Crystal & Space group & System & Theory & Remark & Result \\
\hline
cubic NiPd6As & Fm-3m, No. 225 & - & ML-DFT-r2SCAN & - & bulk modulus 175 GPa \\
melt-quenched amorphous Se0.61As0.27Ge0.12 & - & - & ML-DFT-r2SCAN & a learned potential made the glass & static dielectric constant 9.6 \\
trigonal Na3Zn3H3Se3S2 & P-3m1, No. 164 & - & ML-DFT-r2SCAN & - & mean linear thermal expansion at 300 K 22.4 ppm/K \\
triclinic La2Pt8Cu & P-1, No. 2 & - & ML-DFT-r2SCAN & - & plasma frequency 2.90 eV \\
tetragonal RaYSe2F & P4/mmm, No. 123 & - & ML-r²SCAN+rVV10 & - & hole mass 0.58 m_e \\
melt-quenched amorphous silicon magnesium oxynitride (Si0.63Mg0.37O0.781N0.566) & - & - & ML-r²SCAN+rVV10 & a learned potential made the glass & Young's modulus 145 GPa \\
largely disordered Al3Hf/amorphous alumina interface & - & - & ML-DFT-r2SCAN & a learned potential made the glass & unrelaxed work of separation 1.96 J/m² \\
iridium ditelluride/gallium arsenide (001) Schottky junction & - & - & ML-r²SCAN with HSE06 band edges & this method failed a lab check & electron barrier 0.85 eV \\
melt-quenched amorphous W0.52N0.48 & - & - & ML-DFT-r2SCAN & a learned potential made the glass & density 14.16 g/cm³ \\
CoGa4N5 & P-4m2 & neutral N vacancy, N-rich & ML-DFT-r2SCAN & - & formation energy 1.32 eV \\
In0.8125Al0.1875As/HgTe on GaSb(110) & - & - & ML-HSE06 + SOC & this method failed a lab check & electron barrier from the first layer into the second 0.22 eV \\
hexagonal Hf3Ti3Ge2B & P-62m, No. 189 & - & ML-DFT-r2SCAN & - & bulk modulus 149 GPa \\
orthorhombic Na4Cd2SiPdO8 & Pbam, No. 55 & - & ML-DFT-r2SCAN & - & electron effective mass 1.18 electron masses \\
triclinic KLi3Ca2Br6Cl2 (001) surface & P-1, No. 2 & - & ML-DFT-r2SCAN & - & surface energy 0.12 J/m² \\
cubic MgAg(100)/indium monoselenide (0001) [P-6m2] interface & - & - & ML-r²SCAN+rVV10 with HSE06 band edges & this method failed a lab check & electron barrier 0.15 eV \\
bixbyite gadolinium oxide (110) grown on α-SeO2(100) & - & - & ML-r²SCAN+rVV10 with HSE06 band edges & 4f levels left out & valence offset (film less substrate) 1.15 eV \\